Wherever a method is named below, the value is a machine-learned estimate of what it would give, not a calculation or measurement. Some random noise has been added.

For Mo(110) in contact with tetragonal zirconia-structured ZrO2(101) across an interface containing Zr at 2.9 atoms per nm² (remark: not checked against measurements), the relaxed separation work expected from surrogate DFT (r2SCAN) is about 0.5 J/m^2.
As for a substitutional Ga atom sitting between the Mo3P film and the Si(111) surface (remark: an idealized interface), the dopant segregation energy (positive if the dopant prefers the semiconductor interior to every interface site) with surrogate DFT (r2SCAN) comes out at -0.7 eV.
For the solute segregation energy (energy with the dopant at its preferred interface site less that with it in the semiconductor) of the a-ErLaO3/Si(001) heterointerface hosting P on a host lattice site (remark: an idealized interface; a learned potential made the glass), surrogate DFT (r2SCAN) yields -1.27 eV.
Turning to an overlayer of Cd(0001) on V-terminated SrVO3(001) with B at 11.0 atoms per nm² at the buried interface (remark: not checked against measurements), the surrogate DFT (r2SCAN) relaxed separation work amounts to 1.23 J/m^2.
Based on surrogate hybrid DFT (HSE06), the binding energy of the complex (neutral defects, positive = bound) for the vacancy-Sn pair (V(Mg)–Sn(Mg)) in magnesium monoxide is estimated at 5.7 eV.
In surrogate DFT (r2SCAN), the work of separation associated with a layer of Al(111) on a substrate of TaB(111) with an amount of H equivalent to 0.79 ML sandwiched between them (remark: not checked against measurements) is 1.2 J/m^2.
In the case of the Ga(010)/rutile-structured TiO2(110) boundary decorated with 7.0e14 Cl atoms per square centimetre (remark: this method failed a lab check: a work of adhesion's change between two substrates), the relaxed separation energy per unit area from surrogate r²SCAN+rVV10 is 0.7 J/m^2.
Next is an interstitial O atom at the buried interface of LaOs2-covered Si(111) (remark: an idealized interface), where surrogate DFT (r2SCAN) puts the best-site segregation energy (interface minus semiconductor interior) at -1.9 eV.
In the surrogate DFT (r2SCAN) description of interstitial Ti at the interface of IrSi (MnP type) on Si(110) (remark: an idealized interface), the interface segregation energy (lowest-energy interface site minus semiconductor bulk site) is -2.1 eV.
Result for the complex formed when interstitial H joins the vacancy-centred NV cluster in diamond cubic Si (Fd-3m, no. 227) (remark: all defects neutral), surrogate hybrid DFT (HSE06) level, stepwise interstitial binding energy: about 2.8 eV.
For the binding energy (positive if they attract) (between neutral defects) of Cr on Ge's site next to interstitial Ag in diamond-cubic Ge (Fd-3m), surrogate hybrid DFT (HSE06) yields 1.3 eV.
The surrogate hybrid DFT (HSE06) result for the complex binding energy (energy released on pairing) for neutral defects of a pair made of As on the O site and Sb on the O site in quartz-type germanium(IV) oxide is 0.5 eV.
When zinc in an interstitial position paired with germanium-site aluminum (Zn$_{\mathrm{i}}$–Al$_{\mathrm{Ge}}$) in zinc blende Si$_{0.5}$Ge$_{0.5}$ (ordered alloy) is treated with surrogate hybrid DFT (HSE06), the complex binding energy (neutral pair from neutral constituents, positive means attraction) is 1.5 eV.
The surrogate DFT (r2SCAN) value of the work of separation (relaxed separated slabs minus the joined interface, per unit area, with the impurity on its preferred side) for Mo(110) on La2SiO5(-101) with 11.7 atoms/nm² of O where the two meet (remark: not checked against measurements) is 0.6 J/m^2.
